In place of calculations or measurements, all entries below give a machine-learned model's estimate of what the named method would yield. Some random noise has been added.

With the surrogate hybrid DFT (HSE06) functional, the binding energy (positive if they attract) (between neutral defects) for the (Be(Ge)–N(i)) defect complex in zinc-blende Si0.5Ge0.5 (F-43m, ordered alloy) works out to 2.38 eV.
[surrogate DFT (r2SCAN)] The segregation energy (dopant energy at the best interface site minus that inside the semiconductor) for the hafnium nitride/germanium (110) heterointerface hosting a single ruthenium interstitial (remark: an idealized interface) is -2.56 eV.
As for a Nb substitutional adjacent to a Pd substitutional in diamond-cubic germanium, the binding energy (positive if they attract) (between neutral defects) with surrogate hybrid DFT (HSE06) comes out at about 2.0 eV.
Note on Mo on Si's site next to Pd on Si's site in diamond cubic Si (Fd-3m): E_bind for neutral defects (positive if bound) with surrogate hybrid DFT (HSE06) is 0.9 eV.
[surrogate DFT (r2SCAN)] The segregation energy per dopant atom for interstitial carbon at the interface of silicon (001) with an overlayer of a-Ga2O3 (remark: an idealized interface; a learned potential made the glass) is -0.6 eV.
We consider rhodium (111) deposited over 5.0 atoms/nm² of hydrogen on zinc oxide (10-10) (remark: not checked against measurements), for which the surrogate DFT (r2SCAN) relaxed work of adhesion is about 1.18 J/m².
Property: relaxed work of adhesion; system: tantalum (110) on tantalum pentoxide (100) with chlorine at a coverage of 0.80 ML between them (remark: this method failed a lab check: a work of adhesion's change between two substrates); surrogate r2SCAN+rVV10 value: 0.47 J/m².
In surrogate hybrid DFT (HSE06), the binding energy (positive if they attract) (between neutral defects) associated with a nearest-neighbor v_Ga–Cd_Ga pair in beta-Ga₂O₃ (C2/m, no. 12) is 0.10 eV.
Going by surrogate DFT (r2SCAN), the segregation energy (dopant energy at the best interface site minus that inside the semiconductor) for one aluminum atom in place of a host Si atom where Ti2Pd meets SiGe (001) (remark: an idealized interface) should be -1.30 eV.
[surrogate DFT (r2SCAN)] The film-substrate work of separation (including relaxation, with the impurity remaining on the surface where it is more stable) for tungsten (110) in contact with tantalum hemicarbide (01-11) across an interface containing titanium impurities at 4.6e14 cm⁻² (remark: not checked against measurements) is about 3.18 J/m².
Next is diamond cubic silicon containing an extra zirconium atom between lattice sites attached to the vacancy-dopant cluster Sb2V, where surrogate hybrid DFT (HSE06) puts the attachment energy (one extra neutral interstitial joining a neutral cluster, positive if bound) at about 2.48 eV.
The surrogate DFT (r2SCAN) value of the solute segregation energy (energy with the dopant at its preferred interface site less that with it in the semiconductor) for aluminum on a host lattice site at the plane of contact between a-Ta0.6Si0.4O2.3 and silicon (001) (remark: an idealized interface; a learned potential made the glass) is -0.9 eV.
When niobium (110) bonded to Si-terminated lanthanum oxyorthosilicate (010) with 0.25 ML of chlorine in between (remark: this method failed a lab check: a work of adhesion's change between two substrates) is treated with surrogate r2SCAN+rVV10, the relaxed separation work (lower of the values for leaving the impurity on the film or on the substrate) is about 0.5 J/m².
The short answer is that the surrogate hybrid DFT (HSE06) Eb (neutral defects, energy released on pairing) for the Be–Al complex (Be_Ge–Al_Ge) in Ge is -0.1 eV.
Surrogate DFT (r2SCAN) puts the solute segregation energy (energy with the dopant at its preferred interface site less that with it in the semiconductor) for an extra copper atom between lattice sites at the plane of contact between ZrRh3 (relaxed from COD 1539035) and silicon (001) (remark: an idealized interface) at -0.94 eV.
With the surrogate DFT (r2SCAN) functional, the relaxed work of separation (cost per unit area of detaching the film, with the impurity on the more favourable face) for silver (111)/baddeleyite-type zirconia (111) with fluorine at 10.1 atoms per nm² between film and substrate (remark: not checked against measurements) works out to 1.26 J/m².
For B-terminated zirconium diboride (0001) covered first with sulfur impurities at 7.7e14 cm⁻² and then with lead (111) (remark: not checked against measurements), the surrogate DFT (r2SCAN) work of separation (relaxed separated slabs minus the joined interface, per unit area, with the impurity on its preferred side) is 0.7 J/m².
